Estimates, from a fitted model

For each compound: ML-estimated bandgap [electronvolts]; ML-estimated thermal expansion coefficient [10⁻⁶ K⁻¹]; ML-estimated melting point [K]; ML-estimated volume per atom [Å³]; ML-estimated low-frequency dielectric constant
ZrSe₁.₃₃S₀.₆₇: 1.28 13 1542 24 34.9
SbSBr₀.₂₅F₀.₇₅: 2.22 21 681 22 50
Cs₃Sb₃Te₂Se₁₅: 1.47 25 731 32 17.7
Pb₂MnO₅: 1.37 11 1323 13.3 31.1
GdLi2.9Ag0.1S3: 3.06 17 1480 18.4 13.8
Na0.6Li2.4As: 1.77 26 1170 17.5 12.5
V₂GdSmO₈: 3.57 4.7 1934 13.9 11.8
Cs2Ba4Ta8O25: 3.64 9 1975 15.0 57
Ba₀.₉₅Cu₀.₀₅O: 3.12 16 1926 21 37.0
GaCrO₃: 3.14 7.7 2175 9.7 15.6
K₂Cd₃B₁₆S₂₈: 3.01 14 956 19.5 7.9
Ge₀.₉₇Ti₀.₀₃O₂: 4.62 6.4 1398 11.9 9.9
Sn₀.₉₈Ge₀.₀₂S₂: 2.21 11 1015 23 13.4
Mn₁.₈Cu₀.₂BO₄: 1.73 8 1489 9.9 11.4
Ni0.8Mg0.2S: 0.60 14 1362 15.1 14.5
orthorhombic Ga₄Bi₂S₉ (#55): 1.78 12 1129 23 17.3
Mo₂Bi₂FeVO₁₃: 2.06 8 1185 13.6 20.2
ZnAg2(PS3)2: 2.65 14 922 21 9.9
CuSrSbSe₃: 1.43 15 992 26 21.8
Te₀.₃₉PbSe₀.₆₁: 0.24 20 1235 30 323
GdSrClO₂: 5.43 13 2026 18.6 14.3
K2Ca(SO3)2 (R-3m): 6.32 25 1086 15.6 7.0
Dy₁.₈Sm₀.₂O₆S: 6.70 10 1761 12.3 11.4
Cu₅Bi₁₄O₂₆: 1.57 11 1273 15.1 22.0